Sr2As2Se6 (#14) by ML-r²SCAN => formation energy per atom -1.0 eV atom⁻¹
cobalt disulfide (CoS2) (#187) by ML-r2SCAN+U+rVV10 (remark: without LO-TO splitting) => ω_max(Γ) 441 cm⁻¹
interface of GaSb0.6875As0.3125 with InP, strained to InAs0.625P0.375 (110) by ML-HSE06+SOC (remark: this method failed a lab check) => valence band step from InP to GaAs0.3125Sb0.6875 0.9 eV
La2Zn2Au (#194) by ML-r²SCAN => K0 60 GPa
bilayer SnBr2 by ML-r2SCAN+rVV10 (remark: this method failed a lab check) => ideal work of separation 0.21 J/m2
ZnSi on amorphous HfSiO4 by ML-r²SCAN (remark: a learned potential made the glass) => ideal work of separation with unrelaxed surfaces 0.8 J/m2
N-terminated diamond(100) covered by Y3Ge5 by ML-r2SCAN with HSE06 band edges (remark: this method failed a lab check) => electron injection barrier 3.4 eV
Dy3PbGa(1 1 0) surface (#221) by ML-PBEsol => surface formation energy 1.2 J/m2
DyHoErYO6(1 1 1) surface (#73) by ML-r²SCAN (remark: 4f levels left out) => valence band maximum below the vacuum level 5.6 eV
GeAsSe(001)/trigonal SiO2(10-10) heterointerface by ML-r2SCAN+rVV10 with HSE06 band edges => valence band step from SiO2 to GeAsSe 2.9 eV
ZnSi4As2P4 (I-42d), interstitial As by ML-HSE06 (remark: further charges may be stable) => (−/0) thermodynamic transition level above the valence band edge 1.2 eV
LiMn3Cl8 (#12) by ML-HSE06 => predicted band gap Eg 0.1 eV
TiAl(110) on NbSb2(001) by ML-r2SCAN+rVV10 (remark: this method failed a lab check) => work of separation W_sep 3.0 J/m2
La4NiO8 (#65) by ML-r2SCAN+U => shear modulus of elasticity 57 GPa
Rh(111) in contact with Al-terminated Ti3AlC2(0001) (312 MAX type) by ML-r2SCAN+rVV10 (remark: this method failed a lab check) => work of separation W_sep 4.9 J/m2
HfNi4Cd(3 1 1) surface (#216) by ML-PBEsol => surface formation energy 2.3 J/m2